Calculated results with some random noise added

alpha-alumina, titanium dopant on an aluminum site paired with the hydrogen interstitial; approximate HSE06; charge-state transition level (0/-) under the CBM: 2.47 eV